Surrogate-model predictions

OsAl₂(101)/Ag₄SiO₄(111) junction / estimated r²SCAN+rVV10 / ideal work of separation 3.07 J m⁻²